Surrogate-model predictions

Task: estimate the ML-estimated r2SCAN+rVV10 result for HoRh(111) deposited on PbClF(001) (remark: this method failed a lab check: work of separation).
Answer: work of interfacial separation 1.16 J m-2

Task: estimate the ML-estimated r2SCAN+rVV10 result for bcc W(110) deposited on BiO₂(100) (remark: this method failed a lab check: work of separation).
Answer: work of interfacial separation 3.87 J m-2

Task: estimate the ML-estimated r2SCAN+rVV10 result for Co₂MnGa(100) deposited on Cu₃TaS₄(100) (remark: this method failed a lab check: work of separation).
Answer: work of interfacial separation 1.65 J m-2

Q: What does ML-estimated r2SCAN+rVV10 give for P21/c Pd7Se2(001) on Pm-3m ScPt(111)?
A: The work of interfacial separation is 3.66 J m-2.

Task: estimate the ML-estimated r2SCAN+rVV10 result for Pnma YF3(010) on Pmn21 Te2SO7(010).
Answer: work of interfacial separation 0.23 J m-2

Task: estimate the ML-estimated r2SCAN+rVV10 result for Sr₂TiO₄(001) deposited on Y₃TaO₇(010).
Answer: work of interfacial separation 0.9 J m-2

Q: What does ML-estimated r2SCAN+rVV10 give for Pm-3m RuAl(100) on Im-3m Nb(100)?
A: The work of interfacial separation is 5.91 J m-2.

Task: estimate the ML-estimated r2SCAN+rVV10 result for CuSe₂(010) deposited on Ti₅Te₄(100).
Answer: work of interfacial separation 1.05 J m-2